Learned estimates of DFT results for known or invented materials

Calculations on the (-111) facet of Tm2GeTe4 (space group P1) with ML-r2SCAN+rVV10 (remark: 4f levels left out) yield an E_vac − E_VBM of 5.11 eV.